GaAs/InAlP (50% In) heterojunction grown on InAs0.0625P0.9375(001) by ML-HSE06 with spin–orbit coupling => estimated band gap of In0.5Al0.5P 1.8 eV
Be2SiO4 in I-42m, no. 121 by ML-DFT (r2SCAN) => widest gap in the phonon density of states 49 cm⁻¹
YbBr2 in P-3m1, no. 164 by ML-r2SCAN+rVV10 => C13 7 GPa
Sc5RuAl2 in Fdd2 by ML-DFT (r2SCAN) => cohesion energy calculated with SO coupling 4.6 eV/atom
Ta2YO6 in C2/m, no. 12 by ML-r2SCAN+U => net magnetization 0.00 μB per atom
CaPt2Cu3 in P6/mmm by ML-DFT (r2SCAN) => Debye temperature T_D 304 K
Ta2Ti6Re5Sn9Rh10 in P4mm, no. 99 by ML-DFT (r2SCAN) => solar energy absorption of an opaque layer 45 %
Hf3ScMoPt4C in Pm by ML-DFT (r2SCAN) => imaginary part of the dielectric constant due to interband transitions at 5 eV 11